Estimated by a model fitted to DFT

cubic NbC (100) on a tetragonal BPO4 (100) substrate / estimated r2SCAN+rVV10 (remark: this method failed a lab check: work of separation) / work of separation (WoS): 0.41 J/m^2
P4/mmm MnPd(001) on Fm-3m Co2FeGa(100) / estimated r2SCAN+rVV10 / work of separation (WoS): 5.12 J/m^2
Ag (001)/MoO2 (010) interface / estimated r2SCAN+rVV10 (remark: this method has passed no lab check, and failed one on pairs that react) / interfacial cleavage energy: 0.84 J/m^2
hexagonal Cd (0001) on a cubic PaIr3 (100) substrate / estimated r2SCAN+rVV10 / work of separation (WoS): 3.03 J/m^2
cubic ZnS (110) on a cubic PbTe (110) substrate / estimated r2SCAN+rVV10 / work of separation (WoS): 0.42 J/m^2
Pm-3m HoRh(100) on I4/m Hf5Te4(110) / estimated r2SCAN+rVV10 / work of separation (WoS): 2.38 J/m^2
Pt3Sn(111) on Al-ended Ti3AlC2(0001) (312 MAX structure) / estimated r2SCAN+rVV10 (remark: this method has passed no lab check, and failed one on pairs that react) / interfacial cleavage energy: 3.75 J/m^2
Au (001)/Sn-ended Zr2SnC (0001) interface / estimated r2SCAN+rVV10 (remark: this method has passed no lab check, and failed one on pairs that react) / interfacial cleavage energy: 2.35 J/m^2
Pm-3m BaSnO3(110) on C2/m BiSe2(100) / estimated r2SCAN+rVV10 / work of separation (WoS): 1.4 J/m^2
tetragonal BaNb4O6 (100) on a cubic TlBr (110) substrate / estimated r2SCAN+rVV10 (remark: this method failed a lab check: work of separation) / work of separation (WoS): 0.92 J/m^2
orthorhombic Y3Ge4 (001) on a cubic Ir (111) substrate / estimated r2SCAN+rVV10 / work of separation (WoS): 3.72 J/m^2
hexagonal Ti2InN (0001) on a tetragonal MnO2 (101) substrate / estimated r2SCAN+rVV10 (remark: this method failed a lab check: work of separation) / work of separation (WoS): 6.58 J/m^2
Fm-3m ZrO2(111) on R-3m GeSb2Te4(0001) / estimated r2SCAN+rVV10 / work of separation (WoS): 0.33 J/m^2
cubic ZnTe (100) on a cubic InP (110) substrate / estimated r2SCAN+rVV10 / work of separation (WoS): 0.65 J/m^2
Fm-3m Ir(111) on P4/nmm LaOF(100) / estimated r2SCAN+rVV10 (remark: this method failed a lab check: work of separation) / work of separation (WoS): 1.09 J/m^2
monoclinic Pt3Si (10-1) on a rhombohedral RbLaO2 (10-14) substrate / estimated r2SCAN+rVV10 (remark: this method failed a lab check: work of separation) / work of separation (WoS): 1.64 J/m^2